According to ML-r²SCAN+rVV10 and r²SCAN, tetragonal AgMg<sub>2</sub>ScSe<sub>4</sub> (I-42m) has a highest polar longitudinal frequency of 345 cm-1.
At the ML-r²SCAN level, Ca2RhPd3Si4 (I-4) shows a longitudinal sound speed of 5.5 km/s.
According to ML-r²SCAN, a rhombohedral LiHCl<sub>2</sub>(10-14) slab (R-3m) has a filled surface states above valence top of 0.23 eV.
According to ML-r²SCAN, Sr2CaTeO6 (P21/c) has a zero point energy of 61 meV/atom.